These calculated values have been blurred a little, so none is exact.

Evaluating the E_CBM - E(−4/−2) for C on O's site next to W on Hf's site in HfZrO4 (Pc, an ordered alloy) (remark: some electrons of C_O–W_Hf(-4) may be the host's own) with approximate HSE gives about 1.30 eV.
For a defect pair of an Al atom occupying a La lattice site and a Hf atom occupying a La lattice site in A-lanthanum oxide, the E_CBM - E(−1/+1) at the approximate HSE level of theory is 0.1 eV.
If approximate HSE is used for a defect pair of an Al atom occupying a La lattice site and a Sr atom occupying a La lattice site in A-type lanthanum oxide (remark: the host may rearrange around Al_La–Sr_La(+1)), the resulting E_CBM - E(0/+1) is about 4.10 eV.
Here the E_CBM - E(0/+1) for a defect pair of antisite N on the B sublattice and the B vacancy in h-boron nitride (P6_3/mmc, hexagonal) is given by approximate HSE as 3.86 eV.
The short answer is that the approximate HSE E_CBM - E(0/+1) for a vacancy of Ge next to a vacancy of Si in zinc-blende SiGe (F-43m, an ordered alloy) (remark: v_Ge–v_Si(0) can rearrange into a lower defect; v_Ge–v_Si can rearrange into a lower defect) is 1.18 eV.
The approximate HSE E_CBM - E(0/+1) for a defect pair of a C atom occupying an O lattice site and a Mg atom occupying an Al lattice site in sapphire (alumina) is about 4.54 eV.
Approximate HSE | a defect pair of a C atom occupying an O lattice site and a Nb atom occupying a Hf lattice site in baddeleyite-type hafnium oxide | E_CBM - E(+2/+3) | 3.0 eV
The entry for a defect pair of a N atom occupying an O lattice site and antisite Zn on the Ga sublattice in IGZO (InGaZnO4) (P2/m, monoclinic, an ordered alloy) records the approximate HSE E_CBM - E(−2/−1) as about 0.58 eV.
The predicted E_CBM - E(0/+1) for a defect pair of the Ge vacancy and H in an interstitial position in α-quartz germanium dioxide (P3_121, trigonal) (remark: v_Ge–H_i(+1) can rearrange into a lower defect; v_Ge–H_i can rearrange into a lower defect), using approximate HSE, is 3.05 eV.
For a defect pair of a N atom occupying an O lattice site and a Si atom occupying a Ge lattice site in rutile germanium dioxide (P4_2/mnm, tetragonal), the E_CBM - E(−1/0) expected from approximate HSE is 0.67 eV.
What does approximate HSE give for the E_CBM - E(+2/+3) of C on O's site next to N on O's site in α-Al2O3 (R-3c) (remark: the host may rearrange around C_O–N_O(+3))? 5.85 eV.
Result for a defect pair of a Ti atom occupying a Zr lattice site and an Y atom occupying a Zr lattice site in monoclinic zirconia (remark: the host may rearrange around Ti_Zr–Y_Zr(+1)), approximate HSE level, E_CBM - E(0/+1): about 5.09 eV.
Question: For Mn on Ga's site next to Sc on Ga's site in wurtzite GaN (P63mc), what is the E_CBM - E(+1/+2) in approximate HSE? Answer: about 2.4 eV.
The approximate HSE functional places the E_CBM - E(+1/+2) for a defect pair of a Mg atom occupying an Al lattice site and a Mg atom occupying an Al lattice site in α-alumina (R-3c, rhombohedral) (remark: the host may rearrange around Mg_Al–Mg_Al(+2)) at 8.0 eV.
The table lists the approximate HSE E_CBM - E(0/+1) for an O atom occupying a N lattice site in hexagonal boron nitride as about 0.90 eV.
The table lists the approximate HSE E_CBM - E(0/+2) for a defect pair of a Cl atom occupying an O lattice site and a Mg atom occupying an Al lattice site in alpha-alumina as 7.8 eV.
